These notes report only estimates from a machine-learned model of what the named methods would give, not calculations or measurements. Some random noise has been added.

According to ML-r2SCAN, the segregation energy (final minus initial energy as the dopant leaves the semiconductor interior for the best interface site) for interstitial Ti in the interfacial region of Tl/SiGe(110) (remark: an idealized interface) equals about -1.3 eV.
The relaxed interfacial work of separation for a film of Sb(0001) on W2C(111) (ζ-Fe2N structure) with Mn at an areal density of 9.5 nm^-2 at the interface (remark: not checked against measurements), according to ML-r2SCAN, is about 2.42 J/m².
In the case of substitutional Y immediately neighbouring an interstitial Pt atom in silicon, the binding energy (cost of moving the two defects far apart, all species neutral) from ML-HSE06 is 2.46 eV.
For the Pt3Sn(111)/S-ended 211 MAX-type Ti2SC(0001) interface after the addition of N at an areal density of 4.3 nm^-2 (remark: this method has passed no lab check, and failed one on pairs that react), ML-r2SCAN+rVV10 gives the relaxed adhesion energy (work per area to split the interface, minimized over which surface keeps the impurity) as about 0.9 J/m2.
For Rh(111) on HfO2(001) (tetragonal zirconia structure) with 7.9 atoms of B per square nanometre where the two meet (remark: this method failed a lab check: a work of adhesion's change between two substrates), ML-r2SCAN+rVV10 gives the work of separation (relaxed, with the impurity staying on whichever surface gives the lower energy) as about 2.2 J/m².
Question: For the Sc_i defect at the Ta3Au/Si(110) interface (remark: an idealized interface), what is the interface segregation energy in ML-r2SCAN? Answer: -3.9 eV.
Turning to In(101) on BaF2(111) (fluorite structure) with 10.6 atoms of Ti per square nanometre where the two meet (remark: this method failed a lab check: a work of adhesion's change between two substrates), the ML-r2SCAN+rVV10 relaxed separation work (lower of the values for leaving the impurity on the film or on the substrate) amounts to 1.3 J/m².
Checked the ML-HSE06 pair binding strength (energy by which the neutral pair lies below its separate neutral constituents) for a single O adatom directly beside the W_Mo substitutional defect in monolayer MoSe2 and got 1.1 eV.
In the ML-HSE06 description of a defect pair in quartz-type GeO2 with one H atom in an interstitial position next to an interstitial Ni atom, the pair binding energy (neutral charge states, negative if unbound) is 1.6 eV.
Modelling the Ta2AlC (MAX phase)/Si(111) interface with the Ni interstitial (remark: an idealized interface) with ML-r2SCAN, one finds that the best-site segregation energy (interface minus semiconductor interior) is about -2.1 eV.
With the ML-HSE06 functional, the pairwise binding energy for a vacancy on the C sublattice and the Se_C substitutional defect in adjacent positions in the SiC (F-43m) lattice (remark: all defects neutral) works out to about 2.82 eV.
We consider the Cu interstitial at the interface of ZrN on Ge(001) (remark: an idealized interface), for which the ML-r2SCAN segregation energy is -1.69 eV.
Modelling Na at an interstitial site at the Si(001) face beneath a layer of CuTe (remark: an idealized interface) with ML-r2SCAN, one finds that the solute segregation energy (energy with the dopant at its preferred interface site less that with it in the semiconductor) is about -3.04 eV.
Note on germanium with a single Hf interstitial sitting right next to the S_Ge substitutional defect: binding energy (drop in energy from two distant neutral defects to one neutral pair) with ML-HSE06 is about 1.94 eV.
The ML-HSE06 result for the binding energy (separated minus paired, all defects neutral) of Te occupying one O site and Zr at a site normally held by In in adjacent positions in the In2O3 (Ia-3) lattice is about -0.9 eV.
For a single W interstitial at the buried interface of Hf (hcp)-covered Si(001) (remark: an idealized interface), we find the ML-r2SCAN segregation energy per dopant atom to be -2.2 eV.
Using ML-HSE06, we find that the neutral-state binding energy for the nearest-neighbour configuration of Nb at a site normally held by Si and one Al atom in an interstitial position in SiO2 (P3221) is 1.7 eV.
